Output of a DFT surrogate for materials that may not exist (not simulated directly)

## MgCaB2O5 in No. 5, absolute temperature 300 K
ML-r2SCAN results
isotope-pure lattice thermal conductivity (LTC): 4 W/(m·K)

## CaNa5H7 in No. 63
ML-r2SCAN+rVV10 results
direction-averaged phonon thermal conductivity of the isotopically pure crystal at room temperature from the Boltzmann transport equation with r2SCAN: 3 W/(m·K)

## MnGeSb2 in No. 122, temperature: 300
ML-r2SCAN results
direction-averaged phonon thermal conductivity of the isotopically pure crystal at room temperature from the Boltzmann transport equation with r2SCAN: 7 W/(m·K)

## Zn3MgSi3As6Se in No. 146, temperature: 300
ML-r2SCAN results
direction-averaged phonon thermal conductivity of the isotopically pure crystal at room temperature from the Boltzmann transport equation with r2SCAN: 13 W/(m·K)